Machine-learning estimates (not first-principles results).

the HgCdS (6.25% Hg)/AlGaSb (87.5% Al) heterojunction, (001) orientation, at the in-plane lattice constant of In0.6875Ga0.3125As was studied in ML-HSE06 with spin–orbit coupling (remark: this method failed a lab check), where its hole barrier from the first layer into the second equals -1.77 eV.

Within ML-HSE06 with spin–orbit coupling, InAs0.875P0.125/AlAs0.5Sb0.5 on InP(001) (remark: this method failed a lab check) is found to have a hole barrier from the first layer into the second of 0.11 eV.

the AlGaAs (6.25% Al)/AlPSb (50% Sb) heterojunction, (001) orientation, at the in-plane lattice constant of GaAs was studied in ML-HSE06 with spin–orbit coupling (remark: this method failed a lab check), where its hole barrier from the first layer into the second equals -0.11 eV.

the AlAsP (43.75% P)/In0.3125Al0.0625Ga0.625As heterojunction, (001) orientation, at the in-plane lattice constant of GaAs was studied in ML-HSE06 with spin–orbit coupling (remark: this method failed a lab check), where its hole barrier from the first layer into the second equals -0.81 eV.

In0.5625Ga0.4375As/Ga0.5Al0.5As on InP(001) was studied in ML-HSE06 with spin–orbit coupling (remark: this method failed a lab check), where its hole barrier from the first layer into the second equals 0.12 eV.

In0.0625Al0.6875Ga0.25N/Al0.9375Ga0.0625N on Al0.5Ga0.5N(0001) was studied in ML-HSE06 with spin–orbit coupling (remark: this method failed a lab check), where its hole barrier from the first layer into the second equals 0.21 eV.

Within ML-HSE06 with spin–orbit coupling, the Ge/AlGaAs (37.5% Al) heterojunction, (001) orientation, at the in-plane lattice constant of Si0.875Ge0.125 (remark: this method failed a lab check) is found to have a hole barrier from the first layer into the second of 0.83 eV.

the InAs/In0.75Ga0.25As0.875P0.125 heterojunction, (001) orientation, at the in-plane lattice constant of In0.5Al0.5As was studied in ML-HSE06 with spin–orbit coupling (remark: this method failed a lab check), where its hole barrier from the first layer into the second equals 0.14 eV.